Surrogate-model predictions

{"formula": "h-BN", "sg": "#194", "case": "nitrogen on the boron site adjacent to molybdenum on the boron site", "xc": "estimated hybrid DFT (HSE06)", "binding energy (positive if they attract) (Fermi level at the valence band's top) [eV]": -1.3}
{"formula": "rutile TiO₂", "case": "iron at an interstitial site adjacent to scandium on the titanium site", "xc": "ML-estimated hybrid DFT (HSE06)", "binding energy (positive if they attract) (Sc_Ti(-1) + Fe_i(0) → Sc_Ti–Fe_i(-1)) [eV]": 0.12}
{"formula": "3C-SiC", "case": "lithium at an interstitial site adjacent to antimony on the carbon site", "xc": "estimated hybrid DFT (HSE06)", "binding energy (positive if they attract) (Fermi level at the conduction band's bottom) [eV]": -0.15}
{"formula": "zinc-blende GaSb", "sg": "F-43m", "case": "P on Ga's site next to Re on Ga's site", "xc": "ML-hybrid DFT (HSE06)", "binding energy (positive if they attract) (P_Ga(+2) + Re_Ga(0) → P_Ga–Re_Ga(+2)) [eV]": 0.18}
{"formula": "cubic GaAs", "case": "sulfur on the arsenic site adjacent to carbon on the gallium site", "xc": "ML-estimated hybrid DFT (HSE06)", "binding energy (positive if they attract) (between neutral defects) [eV]": 1.17}
{"formula": "cassiterite (SnO₂)", "case": "nitrogen on the oxygen site adjacent to carbon on the oxygen site", "xc": "ML-estimated hybrid DFT (HSE06)", "binding energy (positive if they attract) (C_O(+3) + N_O(0) → C_O–N_O(+3)) [eV]": 3.64}
{"formula": "2H-MoS2", "sg": "P63/mmc", "case": "N on S's site next to a vacancy of Mo", "xc": "estimated hybrid DFT (HSE06)", "binding energy (positive if they attract) (N_S(0) + v_Mo(0) → N_S–v_Mo(0)) [eV]": 0.45}
{"formula": "zincite (ZnO)", "case": "chlorine on the oxygen site adjacent to beryllium on the zinc site", "xc": "surrogate hybrid DFT (HSE06)", "binding energy (positive if they attract) (Be_Zn(0) + Cl_O(+1) → Be_Zn–Cl_O(+1)) [eV]": 0.41}
{"formula": "α-Al₂O₃", "sg": "#167", "case": "lithium on the aluminum site adjacent to fluorine on the oxygen site", "xc": "surrogate hybrid DFT (HSE06)", "binding energy (positive if they attract) (Fermi level at mid-gap) [eV]": 1.51}
{"formula": "diamond-cubic Ge", "case": "substitutional nitrogen adjacent to substitutional silver", "xc": "estimated hybrid DFT (HSE06)", "binding energy (positive if they attract) (Ag_Ge(-1) + N_Ge(+1) → Ag_Ge–N_Ge(0)) [eV]": 1.65}
{"formula": "bixbyite In2O3", "sg": "Ia-3", "case": "Re on In's site next to interstitial O", "xc": "ML-estimated hybrid DFT (HSE06)", "binding energy (positive if they attract) (Fermi level at the host's own trapped hole's level) [eV]": -0.82}
{"formula": "zinc-blende ZnSe", "case": "selenium vacancy adjacent to molybdenum on the zinc site", "xc": "estimated hybrid DFT (HSE06)", "binding energy (positive if they attract) (Mo_Zn(0) + v_Se(+2) → Mo_Zn–v_Se(+2)) [eV]": 0.52}
{"formula": "ordered Hf₀.₅Zr₀.₅O₂", "sg": "#7", "case": "germanium on the zirconium site adjacent to fluorine on the oxygen site, ordered arrangement of the alloy atoms", "xc": "ML-hybrid DFT (HSE06)", "binding energy (positive if they attract) (F_O(+1) + Ge_Zr(-2) → F_O–Ge_Zr(-1)) [eV]": 0.72}
{"formula": "antiferrodistortive SrTiO₃", "case": "boron on the strontium site adjacent to aluminum on the titanium site", "xc": "ML-hybrid DFT (HSE06)", "binding energy (positive if they attract) (between neutral defects) [eV]": 2.94}
{"formula": "C", "sg": "Fd-3m", "case": "interstitial C next to interstitial Ni", "xc": "estimated hybrid DFT (HSE06)", "binding energy (positive if they attract) (C_i(0) + Ni_i(0) → C_i–Ni_i(0)) [eV]": 3.05}
{"formula": "baddeleyite (ZrO₂)", "case": "tungsten on the zirconium site adjacent to calcium on the zirconium site", "xc": "ML-estimated hybrid DFT (HSE06)", "binding energy (positive if they attract) (between neutral defects) [eV]": 5}
{"formula": "wurtzite GaN", "sg": "#186", "case": "strontium on the gallium site adjacent to sulfur on the nitrogen site", "xc": "ML-estimated hybrid DFT (HSE06)", "binding energy (positive if they attract) (Fermi level at mid-gap) [eV]": 0.39}
{"formula": "alpha-SnO", "case": "hydrogen at an interstitial site adjacent to nitrogen on the oxygen site", "xc": "ML-hybrid DFT (HSE06)", "binding energy (positive if they attract) (Fermi level at the valence band's top) [eV]": 1}
{"formula": "zircon (ZrSiO₄)", "case": "nitrogen on the oxygen site adjacent to magnesium on the zirconium site", "xc": "surrogate hybrid DFT (HSE06)", "binding energy (positive if they attract) (Mg_Zr(0) + N_O(+5) → Mg_Zr–N_O(+5)) [eV]": 2.74}
{"formula": "monoclinic HfO₂", "sg": "#14", "case": "vanadium at an interstitial site adjacent to arsenic on the oxygen site", "xc": "ML-predicted hybrid DFT (HSE06)", "binding energy (positive if they attract) (between neutral defects) [eV]": 2.65}
{"formula": "Si2N2O", "sg": "Cmc21", "case": "Na on Si's site next to interstitial C", "xc": "ML-predicted hybrid DFT (HSE06)", "binding energy (positive if they attract) (Na_Si(-3) + C_i(-1) → Na_Si–C_i(-4)) [eV]": -1.07}
{"formula": "hafnon (HfSiO₄)", "case": "silicon vacancy adjacent to beryllium on the silicon site", "xc": "ML-estimated hybrid DFT (HSE06)", "binding energy (positive if they attract) (Fermi level at the conduction band's bottom) [eV]": -2.2}
{"formula": "Si-I", "case": "chromium at an interstitial site adjacent to the vacancy", "xc": "ML-hybrid DFT (HSE06)", "binding energy (positive if they attract) (Fermi level at mid-gap) [eV]": 2.3}
{"formula": "beta-Ga₂O₃", "sg": "#12", "case": "zirconium on the gallium site adjacent to barium on the gallium site", "xc": "ML-hybrid DFT (HSE06)", "binding energy (positive if they attract) (Ba_Ga(0) + Zr_Ga(+1) → Ba_Ga–Zr_Ga(+1)) [eV]": 0.25}
{"formula": "rhombohedral perovskite LaAlO₃", "case": "hydrogen at an interstitial site adjacent to gallium on the lanthanum site", "xc": "surrogate hybrid DFT (HSE06)", "binding energy (positive if they attract) (Fermi level at mid-gap) [eV]": 0.85}
{"formula": "ceria (CeO2)", "sg": "Fm-3m", "case": "Ga on Ce's site next to Ga on Ce's site", "xc": "ML-estimated hybrid DFT (HSE06)", "binding energy (positive if they attract) (Ga_Ce(-1) + Ga_Ce(-1) → Ga_Ce–Ga_Ce(-2)) [eV]": 0.25}
{"formula": "wurtzite AlN", "sg": "#186", "case": "scandium on the aluminum site adjacent to magnesium on the aluminum site", "xc": "ML-hybrid DFT (HSE06)", "binding energy (positive if they attract) (Fermi level at the valence band's top) [eV]": 0.04}
{"formula": "zinc-blende Si₀.₅Ge₀.₅", "sg": "#216", "case": "potassium on the silicon site adjacent to boron on the silicon site, ordered arrangement of the alloy atoms", "xc": "estimated hybrid DFT (HSE06)", "binding energy (positive if they attract) (B_Si(-1) + K_Si(+1) + h⁺ → B_Si–K_Si(+1)) [eV]": 0.85}
{"formula": "low quartz (SiO₂)", "case": "tin on the silicon site adjacent to gallium on the silicon site", "xc": "estimated hybrid DFT (HSE06)", "binding energy (positive if they attract) (between neutral defects) [eV]": 0.15}
{"formula": "cubic BAs", "sg": "F-43m", "case": "Mg on B's site next to interstitial H", "xc": "ML-estimated hybrid DFT (HSE06)", "binding energy (positive if they attract) (between neutral defects) [eV]": 1.93}
{"formula": "rutile GeO₂", "sg": "#136", "case": "fluorine on the oxygen site adjacent to barium on the germanium site", "xc": "surrogate hybrid DFT (HSE06)", "binding energy (positive if they attract) (Ba_Ge(-2) + F_O(+1) → Ba_Ge–F_O(-1)) [eV]": 1.65}